Surrogate-model predictions

Task: estimate the estimated r2SCAN+rVV10 result for Ag3Sn(001) on SnO2(101) (remark: this method failed a lab check: work of separation).
Answer: ideal work of separation (W_sep) 1.13 J m⁻²

Task: estimate the estimated r2SCAN+rVV10 result for P-3m1 Ni2In3(0001) on P4/mmm TiAl(101).
Answer: ideal work of separation (W_sep) 2.4 J m⁻²